Values estimated by a neural network for real and hypothetical materials

[ML-r2SCAN+U] SrY2Cr2O7 (I4/mmm): shear modulus = 106 GPa
[ML-r2SCAN+rVV10] Hg4Te2SeS (P21/m): shear modulus = 11 GPa
[ML-r2SCAN meta-GGA] Rh2In2Al (Pnna): shear modulus = 54 GPa
[ML-r2SCAN+rVV10] LaNi2In2 (C2/m): shear modulus = 31 GPa